Estimates, from a fitted model

Cu1 Lu1 Sb1; ML-estimated Debye temperature Θ_D; 212 kelvin
Regarding CuSr$_2$Te$_{3.85}$S$_{0.15}$, its ML-estimated Debye characteristic temperature is 180 K.